Estimates for ideal, clean interfaces

* P4/nmm LiOH(001) deposited on Ibam Ba2ZnBi2(010): ML-estimated r2SCAN+rVV10 W_sep 0.47 J/m2
* Fm-3m Rh(110) deposited on Cmcm YGe3(001): ML-estimated r2SCAN+rVV10 W_sep 3.89 J/m2
* P6/mmm AlB2(0001) on Immm Na2PtO2(011): ML-estimated r2SCAN+rVV10 (remark: this method failed a lab check: work of separation) W_sep 0.9 J/m2
* Fm-3m CoSi2(111) deposited on Pm-3m YMg(100): ML-estimated r2SCAN+rVV10 W_sep 3.34 J/m2
* Fd-3m ZrW2(100) deposited on P6_3mc ZnO(11-20): ML-estimated r2SCAN+rVV10 (remark: this method failed a lab check: work of separation) W_sep 3.13 J/m2
* P6_3/mmc C(0001) deposited on C2/c Cu6Sn5(110): ML-estimated r2SCAN+rVV10 W_sep 0.42 J/m2
* Sb(0001) on MoO3(100) (molybdite structure): ML-estimated r2SCAN+rVV10 (remark: this method failed a lab check: a work of adhesion's change between two substrates) W_sep 0.42 J/m2
* I4/m Ti5Te4(110) deposited on R-3m HgIn(01-12): ML-estimated r2SCAN+rVV10 W_sep 0.72 J/m2
* P-3m1 TiSe2(0001) deposited on I4/mmm Ba4As2O(101): ML-estimated r2SCAN+rVV10 (remark: this method failed a lab check: work of separation) W_sep 0.71 J/m2
* R-3m Sr2NI(0001) deposited on Fd-3m Si(111): ML-estimated r2SCAN+rVV10 W_sep 0.66 J/m2
* Pm-3m Ti3AlC(100) deposited on Pbcn FeAl3Si2(001): ML-estimated r2SCAN+rVV10 W_sep 3.64 J/m2
* Fm-3m Au(110) deposited on Pm-3n Nb3Au(100): ML-estimated r2SCAN+rVV10 W_sep 3.84 J/m2
* Pm-3m LaCd(110) deposited on Fm-3m Rh(100): ML-estimated r2SCAN+rVV10 W_sep 4.1 J/m2
* C2/m Ni3Sn4(001) deposited on Pm-3n Mo3Ga(111): ML-estimated r2SCAN+rVV10 W_sep 3.34 J/m2
* Fd-3m HfMo2(110) deposited on Fm-3m ScAs(100): ML-estimated r2SCAN+rVV10 W_sep 2.57 J/m2
* TiAl(101) on SrO-ended SrTiO3(001) (cubic perovskite structure): ML-estimated r2SCAN+rVV10 (remark: this method failed a lab check: a work of adhesion's change between two substrates) W_sep 0.98 J/m2